Rough figures, taken from calculations and perturbed at random

monoclinic hafnium oxide, C atom occupying an O lattice site adjacent to a La atom occupying a Hf lattice site (C_O–La_Hf) by approximate HSE06 → transition level above valence band (+2/0) 3.12 eV
β-Ga2O3 (C2/m), Ga vacancy by approximate HSE06 (remark: the host may rearrange around v_Ga(-2); v_Ga can rearrange into a lower defect) → transition level above valence band (-2/-3) 2.18 eV
beta-Si3N4 (P63/m), C on N's site next to Hf on Si's site by approximate HSE06 → transition level above valence band (0/-1) 1.3 eV
α-quartz silica, C atom occupying an O lattice site adjacent to a Cu interstitial defect (C_O–Cu_i) by approximate HSE06 → transition level above valence band (0/-1) 5.48 eV
Si2N2O (Cmc21), O on N's site next to O on N's site by approximate HSE06 (remark: the host may rearrange around O_N–O_N(0)) → transition level above valence band (+2/0) 3.48 eV
alpha-alumina (R-3c, rhombohedral), C atom occupying an Al lattice site adjacent to a Ca atom occupying an Al lattice site (C_Al–Ca_Al) by approximate HSE06 → transition level above valence band (-1/-2) 5.24 eV
α-gallium nitride, Ca atom occupying a Ga lattice site adjacent to a N vacancy (Ca_Ga–V_N) by approximate HSE06 → transition level above valence band (+1/0) 0.95 eV
wurtzite aluminum nitride (P63mc, hexagonal), Ga atom occupying an Al lattice site adjacent to a Si atom occupying an Al lattice site (Ga_Al–Si_Al) by approximate HSE06 → transition level above valence band (+1/-1) 5 eV
cubic yttrium oxide (Ia-3, cubic), Ca atom occupying an Y lattice site adjacent to a H interstitial defect (Ca_Y–H_i) by approximate HSE06 → transition level above valence band (+1/0) 0.87 eV
zinc-blende cadmium telluride, In atom occupying a Cd lattice site adjacent to a Te vacancy (In_Cd–V_Te) by approximate HSE06 → transition level above valence band (+3/+1) 0.33 eV
hexagonal lanthanum oxide (P-3m1, trigonal), H interstitial defect adjacent to an O interstitial (H_i–O_i) by approximate HSE06 (remark: the host may rearrange around H_i–O_i(-3); H_i–O_i(-3) may not be converged) → transition level above valence band (-1/-3) 3.57 eV
c-indium oxide, F atom occupying an O lattice site adjacent to a N atom occupying an O lattice site (F_O–N_O) by approximate HSE06 → transition level above valence band (+4/+3) 1 eV